| crystal | symmetry | method | result |
|---|---|---|---|
| ZrTi2O5 | P2/c | ML-r2SCAN+U shifted to the HSE06 gap | onset of direct absorption at 10 per μm 2.56 eV |
| tetragonal CeNaCs2H6 | P-4, No. 81 | ML-DD-r2SCANH with spin-orbit coupling | excess of the least direct gap over the band gap by DD-r2SCANH 0.040 eV |
| hexagonal Sn2MnZr6 | P-62m, No. 189 | ML-r²SCAN | elastic constant (C44) 72.5 GPa |
| monoclinic SrB2O6H4 | C2/c, No. 15 | ML-r2SCAN shifted to the HSE06 gap | efficiency of an ideal solar cell 0.5 μm thick by direct absorption 0.0 % |